A fitted model's guesses for possibly hypothetical materials (not simulated directly):

According to ML-G0W0 with spin-orbit coupling, KNaLi5Br7 (C2/m) has an estimated energy gap of 7.20 eV.
At the ML-HSE06 level, CuSn6Si24MoTe32 (R3m, #160) shows an estimated energy gap of 0.32 eV.
According to ML-HSE06, Ag2Sr3(O2)4 (P-1, #2) has an estimated energy gap of 2.23 eV.
At the ML-HSE06 level, Sr3Ag2Tl2O5S2 (I4/mmm) shows an estimated energy gap of 0.49 eV.
According to ML-HSE06, Rb3Mg4TeSe2I3Cl6 (P1, #1) has an estimated energy gap of 2.57 eV.
At the ML-HSE06 level, Li2TlAg2Se3 (P4/mmm, #123) shows an estimated energy gap of 0.00 eV.
According to ML-HSE06, AuAl2TiS5 (Pmmm, #47) has an estimated energy gap of 0.63 eV.
At the ML-HSE06 level, VIn2FeCl2F5 (P-1, #2) shows an estimated energy gap of 2.69 eV.
According to ML-GW (G0W0 from r2SCAN), LiGeBS4 (I-4, #82) has an estimated energy gap of 4.24 eV.
According to ML-HSE06 with spin-orbit coupling, Ba2ScAlS5 (Cmc21) has an estimated energy gap of 2.89 eV.
According to ML-HSE06, Sr2MoNpO6 (C2/m, #12) has an estimated energy gap of 1.50 eV.
According to ML-HSE06, InGa7Si7BiSe24 (R3m, #160) has an estimated energy gap of 0.26 eV.
At the ML-HSE06 level, Ca6Co9Cu8Te3O38 (R3m, #160) shows an estimated energy gap of 0.04 eV.
At the ML-HSE06 level, SrZn(O2)(OH)2 (P2/m, #10) shows an estimated energy gap of 3.76 eV.
At the ML-HSE06 level, CsLaSiO4 (P212121) shows an estimated energy gap of 6.33 eV.
At the ML-HSE06 level, SeS7 (I-43d) shows an estimated energy gap of 2.91 eV.
At the ML-HSE06 level, RaNa3LiYBe2F13 (P-1) shows an estimated energy gap of 9.34 eV.
According to ML-HSE06, Cs7CuPb8 (Pa-3) has an estimated energy gap of 1.19 eV.
At the ML-HSE06 level, ScInIrO6 (P-31c, #163) shows an estimated energy gap of 1.65 eV.
At the ML-HSE06 level, K4Li16PoO11 (P-1) shows an estimated energy gap of 2.54 eV.
At the ML-HSE06 level, BaMgVF6 (C2/c) shows an estimated energy gap of 3.62 eV.
According to ML-HSE06, AgSr3SbO6 (R-3c) has an estimated energy gap of 3.44 eV.
At the ML-HSE06 level, Ca3In4Te9 (P2/c, #13) shows an estimated energy gap of 1.52 eV.
According to ML-HSE06, Cr6Ge2Zr3 (Immm, #71) has an estimated energy gap of 0.00 eV.
According to ML-DD-RSH-CAM with spin-orbit coupling, NaYSiO4 (Pnma) has an estimated energy gap of 8.52 eV.
At the ML-HSE06 level, Ta2NiPS4 (Cmcm) shows an estimated energy gap of 0.00 eV.
According to ML-HSE06, BiP (P2/m) has an estimated energy gap of 0.00 eV.
At the ML-HSE06 level, BaAl4SnS8 (I4/m) shows an estimated energy gap of 3.30 eV.
At the ML-HSE06 level, Cu3Sn3S8 (R-3m, #166) shows an estimated energy gap of 0.00 eV.
At the ML-HSE06 level, Na4VO4F (Cc) shows an estimated energy gap of 5.35 eV.
According to ML-HSE06, Y2Zr7N10 (P-1, #2) has an estimated energy gap of 0.00 eV.
According to ML-HSE06, Ca2TiGe4O12 (P4/nbm) has an estimated energy gap of 4.95 eV.